Within ML-r2SCAN, the (001) surface of V2SF4 in P4/nmm (from the bulk band edges) is found to have an ionization potential of 6.24 eV.
The (101̄2) face of Ca₄Sn₄S₉O₃ in P3̄m1 (from the bulk band edges) was studied in ML-HSE06, where its ionization potential equals 6.23 eV.